Estimates, from a fitted model

Columns: ML-estimated highest phonon frequency [cm⁻¹]; ML-estimated thermal conductivity [W/(m K)]
F2OSi3 840 5.2
Br4InLi 310 0.87
C2PRb 1900 2.75
BrNO 1500 2.28
Au2S3 410 3.08
AsCuS2 370 1.79
Co2O9RuSr3 680 2.05
Cl2Cr5Nb3O14 840 3.59